Machine-learning estimates for possibly hypothetical materials (not calculations):

P21 HfZrO4(10-2) [ferroelectric hafnia (210)] on F-43m GaAs(110) / ML-r2SCAN+rVV10 with HSE06 band edges / valence band step from GaAs to HfZrO4: -3.36 eV